Predictions of a model fitted to DFT for real and hypothetical materials (not first-principles results).

ML-r²SCAN+rVV10 predicts that the Ca2SnO4 (010)/BaTe (100) interface has an interface dipole of -0.10 eV.